Calculated results with some random noise added

silicon, interstitial H directly beside substitutional Sb on the Si site by approximate HSE06 -> transition level above valence band (+2/0) 0.12 eV
wurtzite ZnO in P63mc, nearest-neighbour configuration of Ag substituting for Zn and the V_O defect by approximate HSE06 -> position of the +1/-1 level above the VBM 1.31 eV
corundum (Al2O3), nearest-neighbor pair of an O interstitial and a H_i interstitial by approximate HSE06 -> binding energy of the pair in charge state +2 -0.05 eV
monoclinic ZrO2, C-on-O substitution next to the Cl_O substitutional defect by approximate HSE06 (remark: the host may rearrange around C_O–Cl_O(+7); C_O–Cl_O(+7) may not be converged; C_O(+6) may not be converged; a level of C_O–Cl_O may be missing) -> energy lowering upon pairing, C_O(+6) + Cl_O(+1) → C_O–Cl_O(+7) 0.04 eV